Estimates from a network trained on simulations for materials that may not exist:

| Formula | Symmetry | Method | Total DOS at the Fermi energy [per eV per atom] |
|---|---|---|---|
| TiZr5Mo4 | P4/mmm | ML-r2SCAN | 1.1 |
| NiZnBi4 | P2_1/c | ML-r2SCAN+rVV10 | 0.46 |
| Au3Zn | I4/mmm | ML-r2SCAN | 0.25 |
| Ba2In3Sn4 | Cmce | ML-r2SCAN | 0.40 |